Surrogate-model predictions

the interface between Os(0001) and Ti-terminated CaTiO3(010) was studied in ML-predicted r2SCAN+rVV10 (remark: this method failed a lab check: a work of adhesion's change between two substrates), where its interface separation energy equals 1.67 J/m².

the cementite-type Cr3C(001)/orthorhombic AlGaN2(110) [wurtzite (10-10)] interface was studied in ML-predicted r2SCAN+rVV10 (remark: this method failed a lab check: work of separation), where its work of separation per unit area equals 3.95 J/m².

Within ML-predicted r2SCAN+rVV10, the tetragonal TiAl3(001)/orthorhombic YGe(001) interface is found to have a work of separation per unit area of 2.23 J/m².

Pnma Pt3Ge2(100) on P63mc CdSe(11-20) was studied in ML-predicted r2SCAN+rVV10 (remark: this method failed a lab check: work of separation), where its work of separation per unit area equals 1.58 J/m².

Within ML-predicted r2SCAN+rVV10, the monoclinic TaSb2(001)/η′-Cu6Sn5(100) interface is found to have a work of separation per unit area of 2.43 J/m².

the orthorhombic Sr2SnS4(100)/orthorhombic NaAlF4(010) interface was studied in ML-predicted r2SCAN+rVV10, where its work of separation per unit area equals 0.44 J/m².

Within ML-predicted r2SCAN+rVV10, P-3m1 Ta2C(10-10) on Fm-3m Pd(111) is found to have a work of separation per unit area of 5.71 J/m².

Within ML-predicted r2SCAN+rVV10, the interface between Pb(001) and TaN-terminated Ta2N(11−21) (remark: this method has passed no lab check, and failed one on pairs that react) is found to have an interface separation energy of 1.87 J/m².